Formula  Method  Remark  Φ_Bn [eV]
TaPt3 on Ga2AsSb(110)  ML-r2SCAN with HSE06 band edges  this method failed a lab check  0.1
AuIn2/ZnO(10-10) contact  ML-r2SCAN with HSE06 band edges  this method failed a lab check  0.0
Ti2In5 on Si(110), with segregated La  ML-r2SCAN with HSE06 band edges  this method failed a lab check  0.4
Zr3Ga2 on Ge(110)  ML-r2SCAN with HSE06 band edges  this method failed a lab check  0.5
HfNi2Ga/Si(111) contact  ML-r2SCAN with HSE06 band edges  this method failed a lab check  0.4
VB on c-BN(110)  ML-r2SCAN with HSE06 band edges  this method failed a lab check  3.1
MoB/Ge(111) contact  ML-r2SCAN with HSE06 band edges  this method failed a lab check  0.7
ScB12/ZnS(110) contact  ML-r2SCAN with HSE06 band edges  this method failed a lab check  1.0
MoN/Si(111) contact, with Zn segregated at the interface  ML-r2SCAN with HSE06 band edges  this method failed a lab check  0.5
ScP/Ge(111) contact  ML-r2SCAN with HSE06 band edges  this method failed a lab check  0.4
ScPt/AlN(0001) contact  ML-r2SCAN with HSE06 band edges  this method failed a lab check  2.7
ScSe on ZnO(0001)  ML-r2SCAN with HSE06 band edges  this method failed a lab check  -0.3
Au3In/3C-SiC(001) contact  ML-r2SCAN with HSE06 band edges  this method failed a lab check  0.4
Rh2Sn/AlGaAs2(110) contact  ML-r2SCAN with HSE06 band edges  this method failed a lab check  0.9
LaZn4/6H-SiC(000-1) contact  ML-r2SCAN with HSE06 band edges  this method failed a lab check  2.0
Co2Si/Si(001) contact, with F segregated at the interface  ML-r2SCAN with HSE06 band edges  this method failed a lab check  0.7
LaPd5 on AlGaN2(000-1)  ML-r2SCAN with HSE06 band edges  this method failed a lab check  3.0
TaIr/CdSe(0001) contact  ML-r2SCAN with HSE06 band edges  this method failed a lab check  -0.4
Ru/SiGe(001) contact  ML-r2SCAN with HSE06 band edges  this method failed a lab check  0.7
Hf2Cu on 6H-SiC(000-1)  ML-r2SCAN with HSE06 band edges  this method failed a lab check  0.8
ZrSi2/Ge(110) contact  ML-r2SCAN with HSE06 band edges  this method failed a lab check  0.5
V2AlC on 3C-SiC(001)  ML-r2SCAN with HSE06 band edges  this method failed a lab check  0.3
Hf2Ni on Si(110)  ML-r2SCAN with HSE06 band edges  this method failed a lab check  0.4
MnSi on GaN(10-10)  ML-r2SCAN with HSE06 band edges  this method failed a lab check  0.8